Surrogate-model predictions

compound; theory; remark; result
TiO2 (100) (P42/mnm)/rhombohedral RbTmO2 (0001) stack; ML-r2SCAN+rVV10; -; interface separation energy 0.43 J/m2
orthorhombic Cu2SnTe3 (010)/orthorhombic Pb2OClF (111) stack; ML-r2SCAN+rVV10; this method failed a lab check: work of separation; interface separation energy 0.36 J/m2
orthorhombic SiSe2 (010)/cubic KCl (110) stack; ML-r2SCAN+rVV10; -; interface separation energy 0.2 J/m2
tetragonal IrO2 (101)/cubic HfRu (100) stack; ML-r2SCAN+rVV10; -; interface separation energy 6.1 J/m2
cubic TmIn3 (111)/hexagonal Tb (0001) stack; ML-r2SCAN+rVV10; -; interface separation energy 2.26 J/m2
tetragonal MnPt (101)/cubic ScSe (100) stack; ML-r2SCAN+rVV10; -; interface separation energy 1.93 J/m2
film of Pb (111) on PtSi (210); ML-r2SCAN+rVV10; this method has passed no lab check, and failed one on pairs that react; work of interfacial separation per unit area 1.35 J/m2
film of AgMg (110) on ZrO2-terminated BaZrO3 (001); ML-r2SCAN+rVV10; this method failed a lab check: a work of adhesion's change between two substrates; work of interfacial separation per unit area 0.93 J/m2
cubic Au (111)/hexagonal LaGa2 (10-11) stack; ML-r2SCAN+rVV10; -; interface separation energy 2.26 J/m2
tetragonal HfH2 (101)/tetragonal V3B2 (110) stack; ML-r2SCAN+rVV10; -; interface separation energy 3.72 J/m2
orthorhombic Ca2Si (011)/cubic Rb2Te (110) stack; ML-r2SCAN+rVV10; -; interface separation energy 0.53 J/m2
cubic NbFeSb (110)/tetragonal PbTiO3 (100) stack; ML-r2SCAN+rVV10; -; interface separation energy 1.69 J/m2
film of Ti (0001) on Y-terminated YB2 (0001); ML-r2SCAN+rVV10; this method has passed no lab check, and failed one on pairs that react; work of interfacial separation per unit area 2.79 J/m2
P4/mmm TaRu(101) on P63/mmc Er(10-10); ML-r2SCAN+rVV10; -; interface separation energy 3.41 J/m2
I41/amd ThSiO4(110) on I41/amd CaCrO4(110); ML-r2SCAN+rVV10; -; interface separation energy 0.94 J/m2
Fm-3m TbAs(100) on P4/mmm CuAu(101); ML-r2SCAN+rVV10; -; interface separation energy 1.67 J/m2
orthorhombic RuB2 (110)/tetragonal In (110) stack; ML-r2SCAN+rVV10; -; interface separation energy 1.88 J/m2
Pnnm OsAs2(010) on P-421m BaSe3(001); ML-r2SCAN+rVV10; -; interface separation energy 1.11 J/m2
P63/mmc Mg(10-10) on I4/mcm Cr5B3(112); ML-r2SCAN+rVV10; -; interface separation energy 2.89 J/m2
trigonal GaPO4 (10-10)/trigonal SiO2 (10-10) stack; ML-r2SCAN+rVV10; -; interface separation energy 2.47 J/m2
film of Tl (0001) on LaAlO3 (11−20); ML-r2SCAN+rVV10; this method failed a lab check: a work of adhesion's change between two substrates; work of interfacial separation per unit area 0.5 J/m2
Fm-3m LaN(100) on Pbca HfO2(010); ML-r2SCAN+rVV10; -; interface separation energy 1.96 J/m2
hexagonal Zr2InN (0001)/orthorhombic Ga (100) stack; ML-r2SCAN+rVV10; -; interface separation energy 3.6 J/m2
film of Co (0001) on RuB2 (210); ML-r2SCAN+rVV10; this method has passed no lab check, and failed one on pairs that react; work of interfacial separation per unit area 3.87 J/m2